Learned estimates of DFT results:

We ran ML-r2SCAN with HSE06's shift on amorphous Si51Hf49 oxynitride with 43% N (remark: a learned potential made the glass; this method failed a lab check) and found that its predicted Tauc gap is 4.0 eV.
We ran ML-r²SCAN on the (112) surface plane of CoMgPd5 (P4/mmm) and found that its surface energy σ is 1.5 J m-2.
When the (111) surface plane of MgMo (Cmmm) is calculated with an ML model of the study of adsorption in HSE06 (starting from r2SCAN's structures), the CO adsorption energy (HSE06) is -1.7 eV.
When the (102) surface plane of N3Ti3Zr (C2/m) is calculated with ML-r²SCAN, the workfunction is 3.0 eV.